According to ML-r²SCAN, a neutral Au vacancy in PtAgAu2 (space group Cmmm) (Au-rich) has a formation energy of 0.78 eV. At the ML-r²SCAN level, a neutral Zn vacancy in IrZn2Sb (space group P42nm) (Zn-rich) shows a formation energy of 0.44 eV. According to ML-r²SCAN, a neutral Nb vacancy in tetragonal NbCu8 (space group I4/mmm, no. 139) (μ_Nb at the Nb-rich limit) has a formation energy of 1.11 eV. At the ML-r2SCAN+U level, a neutral O vacancy in Fe2CdNiO5 (space group Amm2) (O-rich) shows a formation energy of 3.59 eV. According to ML-r²SCAN, a neutral Be vacancy in ZnBe3Te4 (space group R3m) (Be-rich) has a formation energy of 1.94 eV. According to ML-r²SCAN, a neutral Ta vacancy in Sr3Ta4Ge6C (space group Aea2) (Ta-rich) has a formation energy of 2.84 eV. According to ML-r²SCAN, a neutral Ba vacancy in monoclinic Au2Ba3Sb2 (space group C2/m, no. 12) (μ_Ba at the Ba-rich limit) has a formation energy of 3.22 eV. At the ML-r²SCAN level, a neutral Bi vacancy in rhombohedral InBi3Se6 (space group R3m, no. 160) (μ_Bi at the Bi-rich limit) shows a formation energy of 2.44 eV. According to ML-r²SCAN, a neutral Hf vacancy in Hf2SnSi (space group Amm2) (Hf-rich) has a formation energy of 2.01 eV. At the ML-r2SCAN+rVV10 level, a neutral Te vacancy in orthorhombic Sn8Cu2Tl2Sb7Te11 (space group Amm2, no. 38) (μ_Te at the Te-rich limit) shows a formation energy of 1.20 eV. According to ML-r²SCAN, a neutral Fe vacancy in VFe14Al (space group Cmmm) (Fe-rich) has a formation energy of 1.80 eV. According to ML-r2SCAN+rVV10, a neutral S vacancy in monoclinic CrBaKS4 (space group P21/m, no. 11) (μ_S at the S-rich limit) has a formation energy of 1.07 eV. According to ML-r²SCAN, a neutral B vacancy in BeSi2B2 (space group I-42d) (B-rich) has a formation energy of 3.13 eV. At the ML-r2SCAN+rVV10 level, a neutral O vacancy in orthorhombic Sn3Rb2O7 (space group Pnma, no. 62) (μ_O at the O-rich limit) shows a formation energy of 4.20 eV. At the ML-r²SCAN level, a neutral Ti vacancy in cubic ReTi3N4 (space group Pm-3m, no. 221) (μ_Ti at the Ti-rich limit) shows a formation energy of 2.09 eV. At the ML-HSE level, a neutral O vacancy in tetragonal ScNiMg5LiO8 (space group P4/mmm, no. 123) (μ_O at the O-rich limit) shows a formation energy of 6.09 eV. According to ML-r2SCAN+U, a neutral Rb vacancy in Rb2NaFeO3 (space group Cmme) (Rb-rich) has a formation energy of 2.77 eV. According to ML-r2SCAN+rVV10, a neutral Ba vacancy in orthorhombic BaOsY4 (space group Pnma, no. 62) (μ_Ba at the Ba-rich limit) has a formation energy of 1.56 eV. At the ML-r²SCAN level, a neutral Sr vacancy in Sr7Ag2Au2 (space group Imm2) (Sr-rich) shows a formation energy of 1.03 eV. At the ML-r²SCAN level, a neutral Zn vacancy in orthorhombic Zn4Pt2Th (space group C222, no. 21) (μ_Zn at the Zn-rich limit) shows a formation energy of 1.03 eV. According to ML-r2SCAN+rVV10, a neutral Se vacancy in orthorhombic SnZrMg4Te4Se4 (space group Pnma, no. 62) (μ_Se at the Se-rich limit) has a formation energy of 2.01 eV. According to ML-HSE, a neutral O vacancy in monoclinic AgCsP2O6 (space group P21/c, no. 14) (μ_O at the O-rich limit) has a formation energy of 3.51 eV. According to ML-r²SCAN, a neutral Se vacancy in tetragonal GaTe2Se6 (space group P42/mnm, no. 136) (μ_Se at the Se-rich limit) has a formation energy of 0.11 eV. At the ML-r²SCAN level, a neutral Ge vacancy in cubic NaK20Ge5O4 (space group F-43m, no. 216) (μ_Ge at the Ge-rich limit) shows a formation energy of 0.77 eV.